Machine-learning estimates (not simulated directly):

| crystal | symmetry | system | functional | remark | formation energy with the Fermi level at midgap [eV] |
|---|---|---|---|---|---|
| ZnAl2SiN4 | I-4, no. 82 | N-on-Si antisite, in the growth that favours it most | ML-r2SCAN with HSE06 band edges | further charges may be stable | 8.52 |